crystal & space group & functional & surface formation energy [J m⁻²] \\
\hline
(01-1)-oriented triclinic Na4Zn2Ge9As6Se13 surface & P-1 & ML-r2SCAN+rVV10 & 0.44 \\